# A fitted model's guesses for materials that may not exist (not simulated directly)

According to ML-r2SCAN+rVV10, P6/mmm NbB2(0001) on Pnma BaBr2(001) (remark: this method failed a lab check) has an interfacial work of separation of 0.74 J m⁻².

At the ML-r2SCAN+rVV10 level, P63mc ZnS(10-10) [4H polytype] on Pnma BaCu2Se2(101) (remark: this method failed a lab check) shows an interfacial work of separation of 0.79 J m⁻².